Task: estimate the ML-DFT-r2SCAN result for Ni3CuZn2Zr2 (No. 123).
Answer: calculated density 8.1 g/cm³

Task: estimate the ML-r²SCAN+rVV10 result for CuIn2BS5 (Pm).
Answer: calculated density 4.2 g/cm³

Task: estimate the ML-DFT-r2SCAN result for Pt2K3H9 (No. 194).
Answer: calculated density 4.1 g/cm³

Task: estimate the ML-DFT-HSE06 result for V3Zn2O8 (No. 173).
Answer: calculated density 4.9 g/cm³

Q: What does ML-DFT-r2SCAN give for ScTi2Si7Ru6 (No. 42)?
A: The calculated density is 6.9 g/cm³.

Q: What does ML-DFT-r2SCAN give for Zr2HfAs (No. 63)?
A: The calculated density is 8.7 g/cm³.

Task: estimate the ML-DFT-r2SCAN result for SnHf3N5 (No. 2).
Answer: calculated density 10 g/cm³

Q: What does ML-DFT-r2SCAN give for Ag10Zn3Y2La5 (No. 89)?
A: The calculated density is 7.7 g/cm³.